Surrogate-model predictions

Crystal & Functional & Work of interfacial separation [J/m²] \\
\hline
Cu$_2$SnTe$_3$ (010)/Y$_3$Ge$_5$ (010) stack & ML-predicted r2SCAN+rVV10 & 1.05 \\
C2/m CuAl(001) on Fm-3m Ag(111) & ML-predicted r2SCAN+rVV10 & 2.22 \\
AgScO$_2$ (0001)/calcium fluoride (111) stack & ML-predicted r2SCAN+rVV10 & 0.42 \\
K$_2$Pt (110)/lanthanum gallate (001) stack & ML-predicted r2SCAN+rVV10 & 0.89 \\
Mn$_2$Au (103)/zirconium (0001) stack & ML-predicted r2SCAN+rVV10 & 3.35 \\
aluminum antimonide (110)/Cu$_3$AsS$_4$ (010) stack & ML-predicted r2SCAN+rVV10 & 0.9 \\